Machine-learning estimates, not calculations

ML-r2SCAN+rVV10 run on Fm-3m TiN (100) on P63/mmc Ti2AlC (0001) finished: work of separation per unit area = 3.05 J/m²
ML-r2SCAN+rVV10 run on Fm-3m Ir (110) on I4/mmm NbGa3 (001) finished: work of separation per unit area = 4.86 J/m²